Ta7Cr7Sn5Te20 in R3m; ML-HSE06; estimated band gap 0.00 eV
GeSi4H2Br in C2/m; ML-HSE06; estimated band gap 1.94 eV
Y5Sc3Te7 in P63/mcm; ML-HSE06; estimated band gap 0.00 eV
Na6ScNb3Si6O21 in P-1; ML-HSE06; estimated band gap 1.65 eV